All results below come from a machine-learned surrogate that estimates what the named method would give; none is a calculation or measurement. Some random noise has been added.

With the surrogate DFT-HSE06 functional, the interstitial detachment energy (cost of moving the added interstitial far from the cluster, all species neutral) for an extra cobalt atom between lattice sites trapped by a vacant site bordered by two Sb in substitutional positions in diamond-cubic Ge works out to 2.8 eV.
The E_bind (> 0 is attractive) for neutral defects that surrogate DFT-HSE06 assigns to a Mn substitutional next to a W substitutional in diamond cubic silicon (Fd-3m) is 2.10 eV.
This section concerns a Sc substitutional on Si complexed with O at an interstitial site in zincblende Si0.5Ge0.5 (an ordered alloy), whose E_bind (energy cost of separating the pair) for neutral defects in surrogate DFT-HSE06 is 1.0 eV.
We consider Sc incorporated on the Si sublattice next to Mg incorporated on the Si sublattice in zinc blende SiGe (ordered alloy), for which the surrogate DFT-HSE06 pairing energy (neutral pair from neutral constituents, isolated defects minus complex) is about 0.4 eV.
For reference, the surrogate DFT-HSE06 interstitial trapping energy (energy before capture minus energy after, neutral charge states throughout) for a vacancy whose nearest neighbours include two N in diamond-cubic Ge with a single oxygen interstitial attached is about 2.34 eV.
At the surrogate DFT-HSE06 level, the interstitial trapping energy for diamond cubic silicon containing interstitial chlorine attached to the dopant-decorated vacancy TeV (remark: all defects neutral) is 4.0 eV.
Within surrogate DFT-HSE06, the pairing energy (energy released on pairing) for neutral pair from neutral constituents for a substitutional Al dopant neighboring a substitutional Cd dopant in diamond-cubic germanium (Fd-3m, No. 227) comes to 0.71 eV.
[surrogate DFT-HSE06] The pair binding energy for neutral defects (positive = bound) for the complex formed by an iron substitutional on germanium and an yttrium substitutional on germanium in zinc-blende SiGe (alloy in an ordered configuration) is about 1.7 eV.
The surrogate DFT-HSE06 data give the binding energy (neutral defects, energy released on pairing) for the H(Ge)-Zr(i) complex in diamond-cubic germanium as 2.5 eV.
If surrogate DFT-HSE06 is used for the (Crᵢ–Wᵢ) defect complex in diamond-cubic Ge (Fd-3m), the resulting pair binding energy (positive means attraction) for neutral pair from neutral constituents is 2.00 eV.
With surrogate DFT-HSE06, the E_bind for neutral pair from neutral constituents (positive means attraction) for a carbon dopant on a silicon site paired with a nickel dopant on a silicon site in zinc blende Si0.5Ge0.5 (#216, modeled as an ordered alloy) is 0.1 eV.
For a system consisting of N(i)–Pd(i) in diamond cubic silicon, the surrogate DFT-HSE06 binding energy of the complex (positive = bound) for neutral pair from neutral constituents is about 1.5 eV.
The entry for P_Si–Wᵢ in zincblende Si₀.₅Ge₀.₅ (ordered alloy) records the surrogate DFT-HSE06 pairing energy (neutral defects, positive = bound) as about 0.0 eV.
Our surrogate DFT-HSE06 estimate of the pair binding energy (neutral defects, positive = bound) for the Sb_Si-Cl_i associate in silicon is 1.14 eV.
